Surrogate-model predictions for known or invented materials (not calculations)

SrSc2Te4 (space group I-42d) by ML-G0W0 with spin-orbit coupling -> estimated bandgap energy 1.57 eV
Zn2Ga4Te3Se2S3 (space group P-1) by ML-HSE06 -> estimated bandgap energy 2.29 eV
Ag2CaNb4O8 (space group R-3m) by ML-HSE06 -> estimated bandgap energy 1.07 eV
ScAlTeO6 (space group P-31c) by ML-HSE06 -> estimated bandgap energy 5.37 eV
CsCuZrTeSe2 (space group Cmcm) by ML-HSE06 with spin-orbit coupling -> estimated bandgap energy 0.34 eV
Si2As2PbO6 (space group Ama2) by ML-HSE06 -> estimated bandgap energy 4.30 eV
barium hexafluorostannate (space group R-3) by ML-DD-r²SCANH with spin-orbit coupling -> estimated bandgap energy 11.09 eV
La2Mg2O7 (space group I-4) by ML-HSE06 -> estimated bandgap energy 4.16 eV
RhBSb4 (space group P41) by ML-HSE06 -> estimated bandgap energy 0.27 eV
Ag2MgPtO4 (space group I-4) by an ML model of an optimally tuned hybrid with spin-orbit coupling -> estimated bandgap energy 1.98 eV
CaNb7CuSn14Bi8 (space group R-3) by ML-HSE06 -> estimated bandgap energy 0.04 eV
MnCu2SiSn2S8 (space group C2) by ML-HSE06 -> estimated bandgap energy 1.59 eV
Ba8Bi5Mg3O24 (space group Pm-3m) by ML-HSE06 -> estimated bandgap energy 0.00 eV
MnSeO4·5H2O (space group P-1) by ML-HSE06 -> estimated bandgap energy 4.05 eV
Ag4CdGe2Te6 (space group C2) by ML-HSE06 -> estimated bandgap energy 0.78 eV
Ba2K2O3 (space group Fdd2) by ML-HSE06 -> estimated bandgap energy 3.02 eV